Q: What does ML-r2SCAN0 give for Rb2TeF6 (I4/m)?
A: The E_f is -2.65 eV atom⁻¹.

Task: estimate the ML-HSE06+SOC result for In0.25Al0.1875Ga0.5625As/In0.375Al0.625As0.9375Sb0.0625 on In0.125Al0.875As(001) (remark: this method failed a lab check).
Answer: valence band step from In0.375Al0.625As0.9375Sb0.0625 to In0.25Al0.1875Ga0.5625As 0.03 eV

Q: What does ML-HSE06+SOC give for the In0.875Al0.125P0.625Sb0.375–In0.75Al0.25As0.375P0.625 heterointerface on ZnTe(001) (remark: this method failed a lab check)?
A: The valence band step from In0.75Al0.25As0.375P0.625 to In0.875Al0.125P0.625Sb0.375 is 0.38 eV.

Q: What does ML-DFT-HSE06 give for Bi2In2Cs2N5As (Pmn21)?
A: The predicted band gap E_g is 1.10 eV.